Approximate values from a learned model (not first-principles results):

Task: estimate the ML-r²SCAN result for Na3B3O5(OH)2 (space group Pnma) (remark: without LO-TO splitting).
Answer: highest-frequency Γ mode without LO–TO splitting 3380 cm-1

Task: estimate the ML-r²SCAN result for Ca2PtAlO6 (space group P21/c).
Answer: shear modulus G 89 GPa